| formula | space group | method | remark | predicted band gap [eV] |
|---|---|---|---|---|
| Sr2ZnTe2F2 | P-4m2, no. 115 | ML-HSE06 | - | 2.6 |
| GdSbF8 | P21/m, no. 11 | ML-HSE06 | - | 6.4 |
| Sr3PtTi2O9 | P-3c1 | ML-HSE06 | - | 3.1 |
| Li3Ni2TiO6 | C2 | ML-HSE06 | - | 2.0 |
| LiYRuH6 | F-43m, no. 216 | ML-GW (G0W0@r²SCAN) | - | 4.3 |
| TlCo2Te2 | I4/mmm, no. 139 | ML-HSE06 | - | 0.0 |
| BaZnGa4O8 | P-31m, no. 162 | ML-HSE06 | - | 4.3 |
| RbKHgI4 | P21/m, no. 11 | ML-HSE06 | - | 2.7 |
| BaAgPaS4 | Imma, no. 74 | ML-HSE06 | - | 2.2 |
| In4Sb2Te2Se | Cc, no. 9 | an ML model of an optimally tuned hybrid with spin-orbit coupling | - | 0.8 |
| Rb3TlNd4Te8 | R-3m, no. 166 | ML-HSE06 | 4f levels left out | 1.7 |
| C16H12CoO6 | P-62c, no. 190 | ML-HSE06 | - | 3.2 |
| MgAcGaO4 | Cmcm, no. 63 | ML-HSEsol | - | 4.5 |
| Al2InAgHg6Au2S12 | P-1, no. 2 | ML-HSE06 | - | 1.8 |
| Ba(IO3)2 | C2, no. 5 | ML-DD-r²SCANH with spin-orbit coupling | - | 6.4 |
| CaP2 | Pna21, no. 33 | ML-HSE06 | - | 1.8 |